{"formula": "Er6 Li3 Si9 Ta4 V3", "sg": "P3̄m1, #164", "xc": "ML-PBEsol", "bulk resistivity at room temperature [μΩ-cm]": 77}
{"formula": "C2Te2F6", "sg": "P21/c", "xc": "ML-HSE06", "estimated energy band gap [eV]": 2.9}
{"formula": "Cd1 Ge1 Mg1 Te4", "sg": "I4̄, #82", "xc": "ML-r2SCAN+rVV10", "average electron effective mass [m₀]": 0.5}
{"formula": "MoSSe monolayer (Se side down)/HfN(100) interface", "xc": "ML-r2SCAN+rVV10 with HSE06 band edges", "remark": "this method failed a lab check", "barrier height Φ_Bn [eV]": 0.4}
{"formula": "R3̄m PtCoO₂(011̄2)/Fm3̄m RbI(100) interface", "xc": "ML-r2SCAN+rVV10 with HSE06 band edges", "remark": "this method failed a lab check", "barrier height Φ_Bn [eV]": 2.4}
{"formula": "F7 Na1 Y2", "sg": "R3̄m, #166", "xc": "ML-r²SCAN", "hole effective mass [m₀]": 6}
{"formula": "Immm Na₂PtO₂(001)/P6₃/m Si₃N₄(112̄0) interface, coincidence cell 3", "xc": "ML-r2SCAN+rVV10", "remark": "this method failed a lab check", "work of separation [J m-2]": 2.1}
{"formula": "amorphous As41Sb30Ta29", "xc": "ML-r2SCAN+rVV10", "remark": "a learned potential made the glass", "mass per unit volume [g/cc]": 8.4}